Machine-learning estimates, not calculations

When Fm-3m Mg2Ge(110) on Pnma LaFeO3(100) is calculated with ML-predicted r2SCAN+rVV10, the W_sep is 1.66 J m-2.
When the V2AlC(0001)/Pd3Sn(110) interface is calculated with ML-predicted r2SCAN+rVV10, the W_sep is 4.1 J m-2.
When the Yb(110)/Cu(100) interface is calculated with ML-predicted r2SCAN+rVV10, the W_sep is 2.13 J m-2.
We ran ML-predicted r2SCAN+rVV10 on the YH2(111)/LiI(111) interface (remark: this method failed a lab check: work of separation) and found that its W_sep is 0.34 J m-2.
We ran ML-predicted r2SCAN+rVV10 on the MnAs(10-11)/Pd(100) interface and found that its W_sep is 3.19 J m-2.
We ran ML-predicted r2SCAN+rVV10 on Ibam Ti6Ge5(010) on Fd-3m LuRh2(100) and found that its W_sep is 3.89 J m-2.
We ran ML-predicted r2SCAN+rVV10 on the ZrTe(10-10)/MoN(10-10) interface and found that its W_sep is 0.77 J m-2.
When the PtTe(0001)/Pt2Ge3(100) interface is calculated with ML-predicted r2SCAN+rVV10, the W_sep is 1.29 J m-2.
When the Pt2B(0001)/GdAlO3(110) interface is calculated with ML-predicted r2SCAN+rVV10 (remark: this method failed a lab check: work of separation), the W_sep is 1.48 J m-2.
We ran ML-predicted r2SCAN+rVV10 on the Pd(100)/Cu2O(111) interface (remark: this method failed a lab check: work of separation) and found that its W_sep is 2.19 J m-2.
We ran ML-predicted r2SCAN+rVV10 on the Hf3AlN(021)/ZrH2(101) interface and found that its W_sep is 2.9 J m-2.
We ran ML-predicted r2SCAN+rVV10 on the Ti5Si3(10-10)/HfRu(110) interface and found that its W_sep is 4.02 J m-2.